# Surrogate-model predictions

CsRbMgCl4 in I4mm; ML-r2SCAN+rVV10; distance to the next valence band 0.006 eV